Machine-learning estimates, not calculations

| formula | symmetry | system | method | binding energy (positive if they attract) (v_Si(0) + K_i(+1) → v_Si–K_i(+1)) [eV] |
|---|---|---|---|---|
| alpha-quartz SiO2 | P3_221, no. 154 | complex of a missing silicon atom and a potassium interstitial defect | estimated HSE06 | 1.13 |